| Formula | Symmetry | Case | Theory | Remark | Result |
|---|---|---|---|---|---|
| C18H13ClBi2Se2 | P-1 | - | ML-r²SCAN+rVV10 | - | E_f 0.00 eV/atom |
| V2OF8 | Cc | - | ML-r²SCAN+U | - | estimated bandgap energy 3.10 eV |
| Hg6Si2O7 | C2/m | (20-1) facet, from the bulk band edges | ML-HSE06 | - | ionisation energy 6.68 eV |
| interface of MgTe with CdTe0.5Se0.5, (001) orientation, at the in-plane lattice constant of MgTe | - | - | ML-HSE06+SOC | this method failed a lab check | conduction band lineup (CdSe0.5Te0.5 measured from MgTe) -1.45 eV |
| amorphous Ge25As21Te54 | - | - | ML-r²SCAN+D3 | a learned potential made the glass | estimated band gap excluding tail states 0.99 eV |
| CuGeTeO6 | P-31c | at 300 K | ML-r²SCAN | - | κ_lat without phonon-isotope scattering 7.8 W m⁻¹ K⁻¹ |
| CoIn2F8 | C2/m | - | ML-r²SCAN+U and HSE06 | - | static dielectric constant κ 7.2 |
| amorphous SiO2/HfO2 with an oxide layer of 50% Lu and 50% Nd | - | - | ML-r²SCAN | a learned potential made the glass; this method failed a lab check; the HfO2 is largely crystalline | threshold voltage shift ΔVth -0.416 V |
| ScAgMn2O6 | P-3m1 | - | ML-r²SCAN | - | electronic dielectric permittivity εel (r2SCAN meta-GGA) 7.01 |
| Pd(111) on ZnWO4(010) (wolframite structure) | - | - | ML-r²SCAN+rVV10 | this method failed a lab check | work of separation W_sep 0.99 J/m² |
| Bi2TeO6(010)/GeSe(001) heterojunction | - | - | ML-r²SCAN+rVV10 with HSE06 band edges | - | valence band lineup (Bi2TeO6 measured from GeSe) -2.25 eV |
| B3O2 | I-43d | - | ML-HSE06 | - | estimated bandgap energy 3.29 eV |
| SrPd2Si2 | I4/mmm | (301) surface | ML-r²SCAN | - | WF 3.39 eV |
| Rb2ThSi3O9 | P63/m | - | ML-r²SCAN | - | E_f -3.13 eV/atom |
| CoCdGa5 | P4/mmm | - | ML-r²SCAN | - | E_f 0.02 eV/atom |
| Pa2CaZn | P4/mmm | - | ML-r²SCAN | - | E_f 0.01 eV/atom |
| Pd(HF2)F4 | C2/c | - | ML-r²SCAN | - | G 12.1 GPa |
| SrMoO4(001)/Si(110) heterojunction | - | - | ML-r²SCAN+rVV10 with HSE06 band edges | - | valence band lineup (SrMoO4 measured from Si) -4.18 eV |
| LaAl0.75Sc0.25O3/KTaO3 on SrTiO3(001) | - | - | an ML model of a dielectric-dependent hybrid+SOC | this method failed a lab check | conduction band lineup (KTaO3 measured from LaAl0.75Sc0.25O3) -2.45 eV |
| LiGa(110)/TaO2(110) junction | - | - | ML-r²SCAN+rVV10 | this method failed a lab check | work of separation W_sep 1.42 J/m² |
| Ag3Te2Se | P63/mmc | - | ML-r²SCAN | - | estimated bandgap energy 0.00 eV |
| Cu host with Br solute at T = 850 K | - | - | ML-r²SCAN | - | free energy change per solute atom on segregation from the bulk to grain boundaries -1.10 eV |
| Ca2TaMoO6 | P21/m | - | ML-r²SCAN+U | - | E_f -3.05 eV/atom |
| LiTaTeO6 | P42nm | (110) surface, from the bulk band edges | ML-r²SCAN | - | ionisation energy 8.35 eV |